Rough figures, taken from calculations and perturbed at random

approximate HSE06 gives a nearest-neighbor pair of lutetium in place of one hafnium atom and substitutional calcium on the hafnium sublattice in baddeleyite-type HfO2 a binding energy for E_F pinned at the conduction band's bottom of -0.29 eV.